These calculated values have been blurred a little, so none is exact

Compound  Space group  Case  Functional  Remark  Result
α-quartz SiO2  -  aluminum-on-silicon substitution adjacent to a sulfur-on-oxygen substitution  approximate DFT-HSE06  -  (+2/+1) double donor level above the valence band 1.48 eV
3C-SiC  F-43m  oxygen-on-carbon substitution adjacent to a phosphorus-on-silicon substitution  approximate DFT-HSE06  -  binding energy for (O_C–P_Si)^+2 from O_C^+1 + P_Si^+1 (> 0 is attractive) -0.13 eV
monoclinic HfO2  P21/c  La on Hf's site next to La on Hf's site  approximate DFT-HSE06  the host may rearrange around La_Hf–La_Hf(0)  binding energy for neutral defects (> 0 is attractive) 0.49 eV
wurtzite GaN  P63mc  beryllium-on-gallium substitution adjacent to a fluorine-on-nitrogen substitution  approximate DFT-HSE06  -  (+1/−1) transition level above the valence band 2.86 eV
diamond cubic Si  Fd-3m  Te on Si's site next to interstitial C  approximate DFT-HSE06  the host may rearrange around Te_Si–C_i(+1)  (+2/+1) double donor level above the valence band 0.46 eV
theta-Al2O3  C2/m  fluorine-on-oxygen substitution adjacent to a vacancy on the aluminum sublattice  approximate DFT-HSE06  -  binding energy for (F_O–V_Al)^-1 from F_O^+1 + V_Al^-2 (> 0 is attractive) 2.38 eV